# Properties predicted by machine learning (not calculations)

When a (013)-oriented surface of RhIrV₂ (Pmma) is calculated with ML-r²SCAN, the H₂O adsorption energy using the regularized-restored SCAN (r²SCAN) functional is -0.82 eV. When a (001)-oriented surface of FeRhSb₄ (P2/m) is calculated with ML-RPBE, the H adsorption energy (RPBE) is 0.00 eV. When a (101̄1)-oriented surface of SnV₄Te₈ (R3m) is calculated with ML-r²SCAN, the DFT-r2SCAN adsorption energy of atomic hydrogen is 0.13 eV. When a (110)-oriented surface of Au₃Ge (P4₂/n) is calculated with an ML model of the study of adsorption in HSE06 (starting from r2SCAN's structures), the adsorption energy E_ads of N at the HSE06 level is 1.92 eV. We ran ML-RPBE on the (001) surface of Mg2ScIn3 (P4/mmm) and found that its O adsorption energy (RPBE) is -1.82 eV. When a (102)-oriented surface of IrPtSi₂ (Pmc2₁) is calculated with ML-RPBE, the H adsorption energy (RPBE) is -0.54 eV. We ran ML-RPBE on a (111)-oriented surface of MnFeZn₂ (Amm2) and found that its adsorption energy of OH calculated with the RPBE functional is -0.47 eV. When a (311)-oriented surface of MgHfCu₂ (Fm3̄m) is calculated with ML-RPBE, the C adsorption energy (RPBE) is 1.25 eV. When a (100)-oriented surface of Sr₈SiBi₂Te₃ (C2) is calculated with ML-r²SCAN, the DFT-r2SCAN adsorption energy of atomic oxygen is -1.74 eV. When a (0001)-oriented surface of ZnBe₂P₂ (P3̄m1) is calculated with ML-r²SCAN, the DFT-r2SCAN adsorption energy of atomic chlorine is -0.70 eV. We ran ML-r²SCAN on the (0001) surface of Li3Ir3Tl2 (R3m) and found that its DFT-r2SCAN adsorption energy of atomic oxygen is -0.71 eV. We ran ML-RPBE on a (011̄1)-oriented surface of Ti₃VGa₂O₂ (P3m1) and found that its N adsorption energy (RPBE) is -1.59 eV. We ran ML-r²SCAN on a (110)-oriented surface of CuSi₂ (Fm3̄m) and found that its DFT-r2SCAN adsorption energy of atomic carbon is 2.82 eV. When a (001)-oriented surface of Ce₂Pd₅Cu₅ (Pmmm) is calculated with ML-r²SCAN, the DFT-r2SCAN adsorption energy of atomic hydrogen is -0.75 eV. When a (001)-oriented surface of Ce₆Mn₈Ga₇As (Immm) is calculated with ML-RPBE, the H adsorption energy (RPBE) is -0.52 eV. We ran ML-r²SCAN on a (001)-oriented surface of Sn₁₂Ge₂Pd₃Pt₄ (C2/m) and found that its DFT-r2SCAN adsorption energy of atomic oxygen is 0.64 eV. We ran an ML model of the study of adsorption in HSE06 (starting from r2SCAN's structures) on a (0001)-oriented surface of Hf₂PSe₂ (R3̄m) and found that its adsorption energy E_ads of F at the HSE06 level is 1.13 eV. When a (114)-oriented surface of ZrBi₃ (I4/mmm) is calculated with ML-BEEF-vdW, on RPBE's structures, the energy of adsorption E_ad of hydrogen at the BEEF-vdW level is 0.12 eV. When a (010)-oriented surface of NaLiRh₅CuO₄In₂₀ (Cm) is calculated with an ML model of the study of adsorption in HSE06 (starting from r2SCAN's structures), the HSE06 adsorption energy of OH is -0.32 eV. We ran ML-RPBE on a (0001)-oriented surface of InTi₃Ni₄ (R3̄m) and found that its O adsorption energy (RPBE) is -0.59 eV. When a (101̄0)-oriented surface of molybdenum monocarbide (MoC) (P6̄m2) is calculated with ML-RPBE, the H adsorption energy (RPBE) is -1.27 eV. When a (101̄0)-oriented surface of lithium rubidium molybdate (RbLiMoO₄) (P6₃) is calculated with ML-RPBE, the N adsorption energy (RPBE) is 2.86 eV. When a (101̄1)-oriented surface of Ca₂Rh₃Te (R3̄m) is calculated with an ML model of the study of adsorption in HSE06+D4 (starting from r2SCAN's structures), the ΔE_H* (HSE06+D4) is -0.94 eV. We ran an ML model of the study of adsorption in HSE06 (starting from r2SCAN's structures) on a (011̄5)-oriented surface of Mg₃B₂Pt₃ (R3̄m) and found that its HSE06 adsorption energy of NH₃ is -1.15 eV.